At the ML-DFT (PBEsol) level, CuCrZrSe4 (P4122) shows an energy of formation of -0.74 eV per atom.